Estimates, from a fitted model

Columns: ML-estimated Debye characteristic temperature [K]; ML-estimated thermal conductivity [W/mK]
CCd0.88Ni0.12O3, 396 2.76
Ca3P3Pt5Au10, 171 14.3
Al2Ca3Ge3Se12, 239 0.97
Ni4Pt2, 347 92
H2RhC (P63/mmc), 391 19.2
Pd2GaNb, 197 10.7
Fe2CsTe2, 160 1.03
VNdSi3 (P63/mmc), 467 4.65
C8H8I2NO2Cr, 207 1.78
Sb3CrO6 (P6322), 302 1.94
La0.5Be13Ga0.5, 949 38.9
ZrIr0.99Ni0.01Ge, 326 7.2
SnH6Br4O3, 181 0.97
DyRhSb, 247 9.2
PbCu2BaSe4, 193 0.72
AgLuF4, 270 1.51
CsInGe2Bi4Se10, 164 0.385
Ni0.1376Sn0.868Pd2.6144Au0.38, 248 31.9
CrSI, 219 3.57
NbAlHo2 (Fm-3m), 237 11.9
Na3Sr2Ag2P3, 273 1.51
CeSeO, 294 2.93
Ir2SrAs2, 200 10.2
WAuGe3, 271 11.5
ScSi6W6, 491 14.0
Zr2Ho2O7, 516 1.92
LiReS3, 266 2.73
Ce3Al0.7Ga0.3, 163 2.64
AuAg2La2, 166 11.6
Tl(CdTe)2, 131 0.69
Zr2.67Ni2Sn0.33, 309 9.5
SnBr2O6F2, 226 1.60